Estimates, from a fitted model

# ML-estimated bandgap [eV]; ML-estimated bulk modulus [gigapascals]
Co$_{2}$CuS$_{3}$ 0.26 103
K$_{2}$Gd$_{2}$Sb$_{2}$S$_{9}$ 1.97 30.5
ordered Hf$_{0.25}$Ti$_{0.75}$O$_{2}$ 3.30 178
SrMo$_{2}$P$_{4}$O$_{16}$ 2.33 67
Ni0.1152Cu1.8048O0.78N0.3 1.69 112
Cu$_{1.04}$Zn$_{1.96}$InS$_{4}$ 2.05 72
SrY2Se4 2.38 57
InClO 4.07 37.2
Rb$_{2}$TeC$_{2}$ (P$\bar{3}$m1) 3.04 20.6
LaCuSCl$_{2}$ 2.89 49.3
SbS1.9Sn2Se0.1I3 1.60 19.9
HfNb$_{3}$BiO$_{11}$ 3.08 130
NH$_{4}$FeI$_{3}$ 2.65 15.4
Y0.2Ho0.8N 1.69 179
Ag$_{2}$MgSnTe$_{4}$ 1.00 36.1
Al0.43In0.57As 1.40 67